Learned estimates of DFT results for possibly hypothetical materials (not simulated directly)

an ML model of a dielectric-dependent hybrid + SOC run on Pb0.5Ca0.5SnO3/lanthanum scandate heterojunction, pseudomorphic on K0.5Na0.5NbO3(001) (remark: this method failed a lab check) finished: conduction band step from Ca0.5Pb0.5SnO3 to LaScO3 = 2.03 eV